crystal & symmetry & system & theory & remark & result \\
\hline
CdHg$_2$MgSe$_4$ & I$\bar{4}$2m & - & ML-r²SCAN and r²SCAN+rVV10 & - & static permittivity 15 \\
CaO & Fm-3m & interstitial P, in the growth that favours it most & ML-r²SCAN with HSE06 band edges & further charges may be stable & formation energy with Fermi level in mid gap 5.9 eV \\